According to ML-DFT (r2SCAN), Mn₃Al on an a-Al₂O₃ substrate (remark: a learned potential made the glass; this method failed a lab check) has an effective work function of 3.90 eV.

According to ML-r²SCAN and r²SCAN+rVV10, MoO₂H₂ (Cc) has a static dielectric constant of 9.4.

According to ML-r²SCAN+rVV10, calcium tin antimonide (CaSn₄Sb) (Pmn2₁) has a bulk modulus of 43.7 GPa.

At the ML-HSE06 on a learned potential's paths level, Mg migration by the vacancy mechanism in Mg5Ta2Nb4O20 (C2/m) (charge: 2, path: the easiest) shows a migration barrier of 1.37 eV.